Approximate values from a learned model for possibly hypothetical materials (not simulated directly)

| crystal | space group | method | cohesive energy [eV/atom] |
|---|---|---|---|
| Cu2BiSbS4 | P2_1/c | ML-r2SCAN+rVV10 | 3.57 |